Crystal, Symmetry, Method, Bulk modulus [GPa]
barium gold germanide (BaAu6Ge4), P1, ML-DFT (r2SCAN), 77
BaLaYMg2C3, I4/mmm, ML-DFT (r2SCAN), 59
LaTe9PtRh3Au, Pmmm, ML-r²SCAN+rVV10, 79
calcium titanium nitride (CaTi3N4), Pm-3m, ML-DFT-PBEsol, 246
lanthanum scandium niobium nitride (La7Sc8NbN15), Pnma, ML-DFT (r2SCAN), 154
silver strontium selenide (AgSrSe2), P4/mmm, ML-DFT (r2SCAN), 54
strontium nickel germanide (SrNiGe), P-62m, ML-DFT (r2SCAN), 60
K2MgTl3SbS5, P21, ML-r²SCAN+rVV10, 22